Machine-learning estimates for possibly hypothetical materials:

## yttrium bismuth oxide Y<sub>2</sub>BiO<sub>2</sub> [No. 139], (105) surface
ML-r²SCAN results
work function φ: 3.7 eV

## Y-Sc compound Y<sub>3</sub>Sc [No. 44]
ML-r²SCAN results
G: 28 GPa

## K<sub>5</sub>UIn<sub>2</sub>Br<sub>2</sub>ClO<sub>7</sub> [No. 71]
ML-r2SCAN+rVV10 results
G: 24 GPa

## amorphous Ti2Y2O7 on monolayer WSe2
ML-r2SCAN with hybrid band edges results
remark: a learned potential made the glass; this method failed a lab check
barrier height for electrons going from WSe<sub>2</sub> to Ti<sub>2</sub>Y<sub>2</sub>O<sub>7</sub>: 1.3 eV

## SbO(PO<sub>4</sub>) [No. 15]
ML-r2SCAN+U results
remark: without LO-TO splitting
highest Γ-point phonon frequency: 1147 cm^-1

## magnesium copper selenide MgCu<sub>3</sub>Se<sub>4</sub> [No. 215], neutral Cu vacancy, Cu-rich regime
ML-r2SCAN+rVV10 results
formation energy: 1.4 eV

## glassy Ge–Si–Sb (15 at.% Ge, 65 at.% Si and 20 at.% Sb)
ML-r²SCAN results
remark: a learned potential made the glass
static dielectric constant: 18

## rubidium thallium chloride Rb<sub>3</sub>Tl<sub>2</sub>Cl<sub>9</sub> [No. 167], (10-11) surface, from the bulk band edges
ML-r2SCAN+rVV10 results
ionization energy: 7.5 eV

## Pt-Au-Ga compound Pt<sub>2</sub>AuGa [No. 123]
ML-r²SCAN results
G: 52 GPa

## glassy HfSiSrO<sub>x</sub> (Hf:Si:Sr = 64:27:9)
ML-r2SCAN+rVV10 results
remark: a learned potential made the glass
ΔE<sub>f</sub>: -3.5 eV atom⁻¹

## cubic SrTiO<sub>3</sub>(110) deposited on orthorhombic BaZnOS(010)
ML-r2SCAN+rVV10 with HSE06 band edges results
barrier height for holes going from SrTiO<sub>3</sub> to BaZnOS: -1.0 eV

## Si(111) with a TaB<sub>2</sub> overlayer, with segregated Ga
ML-r²SCAN results
areal energy density of the interface: 1.2 J m⁻²